Surrogate-model predictions

compound	symmetry	case	theory	result
α-quartz SiO₂	-	complex of interstitial F and a Si-on-O antisite	ML-HSE06 hybrid DFT	binding energy (positive if they attract) (Si_O(0) + F_i(-1) → Si_O–F_i(-1)) 1.47 eV
zinc-blende GaP	#216	complex of Ta incorporated on the Ga sublattice and Cu incorporated on the Ga sublattice	ML-estimated HSE06 hybrid DFT	binding energy (positive if they attract) (Cu_Ga(-2) + Ta_Ga(0) → Cu_Ga–Ta_Ga(-2)) 0.17 eV